Surrogate-model predictions.

* LiAg2PO4 [I-4]: ML-r²SCAN electron effective mass 0.5 electron masses
* Al10Pd2O19 [Cmc21], (010) surface: ML-r²SCAN surface energy 1.5 J/m²
* Mg4MoPt15 intermetallic [No. 123]: ML-r²SCAN formation energy -0.6 eV per atom
* ErSI [No. 59]: ML-rev-vdW-DF2 formation energy -1.9 eV per atom
* palladium silicide (10-10) contact on yttrium borate (100): ML-r2SCAN+rVV10 with HSE06 band edges (remark: this method failed a lab check) electron barrier 3.3 eV
* monolayer antimony telluride on an AuIn2(111) electrode: ML-r2SCAN+rVV10 unrelaxed work of separation 0.5 J/m²
* barium fluoride (111)/thallium fluoroberyllate (100) stack: ML-r2SCAN+rVV10 with HSE06 band edges valence offset (film less substrate) -2.1 eV
* SrAg4Ga2 [P-3m1], (11-21) surface: ML-r²SCAN work function 3.7 eV